Output of a DFT surrogate:

Q: What does ML-r²SCAN give for Li4Zr6Ti6N11O11 in C2/m?
A: The B0 is 143 GPa.

Q: What does ML-r²SCAN give for CuAsOSe in P21?
A: The static k value is 10.